Machine-learning estimates for real and hypothetical materials

Zn4TiO5 (#156) by ML-r2SCAN+U => density 5.4 g/cm3
Na3InCo2Ti2N6 (#8) by ML-DFT (r2SCAN) => largest atomic magnetic moment 2.0 μ_B
In0.3125Ga0.6875As0.8125Sb0.1875/Hg0.3125Cd0.0625Mg0.625S0.3125Se0.6875 interface (substrate: Si0.125Ge0.875(001)) by ML-HSE06 + spin-orbit coupling => predicted Eg(In0.3125Ga0.6875As0.8125Sb0.1875) 0.6 eV
C10H12N2O6S2 (#82) by ML-r2SCAN+rVV10 => density 1.7 g/cm3
LuMn5B4AuF2 (#8) by ML-DFT (r2SCAN) => mean atomic volume 11 Å³/atom
Pt2NiRh (#123) by ML-DFT (r2SCAN) => product of bulk resistivity and mean free path (ρ0λ) along the optimal axis 5.5 ×10⁻¹⁶ Ω m²
Ca9Mg2Sc4Co12 (Fmmm) by ML-DFT (r2SCAN) => imaginary part of the interband dielectric function at 1.5 eV 20
VP4 (Im-3m) by ML-DFT (r2SCAN) => E_coh with spin-orbit coupling 4.0 eV/atom
BeGaCrS4 (#62) by ML-r2SCAN+U => lowest energy among non-FM spin configurations, referenced to FM -5 meV per magnetic atom
CeYS6 (#6) by ML-r2SCAN+rVV10 => max. phononic bandgap width 180 cm^-1
CaIrPdZn2 (P4/nmm) by ML-DFT (r2SCAN) => elastic tensor component C44 31 GPa
LaScGa3Co2Sn (#146) by ML-DFT (r2SCAN) => cohesive energy Ec 4.0 eV/atom
Pd3SiC (Pm-3m) by ML-DFT (r2SCAN) => imaginary part of the interband dielectric function at 1.25 eV 26
CaIrZn2 (Cmcm) by ML-DFT (r2SCAN) => lowest energy among non-FM spin configurations, referenced to FM -1 meV per magnetic atom
hexagonal carbon(0001)/cubic tantalum carbide (100) interface by ML-r2SCAN+rVV10 => contact potential difference V_CPD 0.7 eV
C14H22O4 (P21) by ML-r2SCAN+rVV10 => Young's modulus E 16 GPa